However they are worded, all statements below give machine-learned estimates of the named method's results, not calculations or measurements. Some random noise has been added.

The work of separation after relaxation obtained with ML-estimated r2SCAN for Sb(0001) on Ni2Si(100) with 10.1 atoms/nm² of Ti between them (remark: not checked against measurements) is about 2.16 J m⁻².
Density functional theory with ML-estimated r2SCAN puts the work of separation (relaxed, with the impurity staying on whichever surface gives the lower energy) for TiN(001) deposited over 2.9e14 atoms/cm² of B on Zr-ended ZrB2(0001) (remark: not checked against measurements) at 2.36 J m⁻².
The ML-estimated r2SCAN number for the film-substrate work of separation (including relaxation, with the impurity remaining on the surface where it is more stable) of Cu3Au(111) on tetragonal zirconia-type ZrO2(101) with 0.60 ML of Cl trapped beneath the film (remark: not checked against measurements) is 0.1 J m⁻².
With the ML-estimated r2SCAN functional, the work of separation (relaxed, with the impurity staying on whichever surface gives the lower energy) for the Au(111)-on-RuO2(101) interface carrying C at 1 monolayer coverage (remark: not checked against measurements) works out to about 0.5 J m⁻².
Here the interfacial work of separation for a film of Cu3Au(111) on Al-ended Ti2AlN(0001) with 3.0 H atoms per square nanometre at the interface (remark: this method has passed no lab check, and failed one on pairs that react) is given by ML-estimated r2SCAN+rVV10 as 2.8 J m⁻².
In this work, the work of separation for Ru(0001) on Zr-ended CaZrO3(010) with 1/2 ML of Cl trapped beneath the film (remark: this method failed a lab check: a work of adhesion's change between two substrates) at the ML-estimated r2SCAN+rVV10 level is about 0.9 J m⁻².
Modelling the Sb(0001)/C54-type TiSi2(001) junction incorporating O at 0.56 monolayer coverage (remark: not checked against measurements) with ML-estimated r2SCAN, one finds that the relaxed work of adhesion is 0.4 J m⁻².
Here the relaxed separation energy per unit area for the CuAu(101)/YOF(0001) interface after the addition of 8.1 atoms of Mn per square nanometre (remark: this method failed a lab check: a work of adhesion's change between two substrates) is given by ML-estimated r2SCAN+rVV10 as 0.6 J m⁻².
At the ML-estimated r2SCAN+rVV10 level, the separation energy per unit area (after relaxation, impurity kept on the side that minimizes the energy) for Li(110)/Nb-ended NbB2(0001) with 3.6e14 S atoms per square centimetre between film and substrate (remark: this method has passed no lab check, and failed one on pairs that react) is about 2.3 J m⁻².
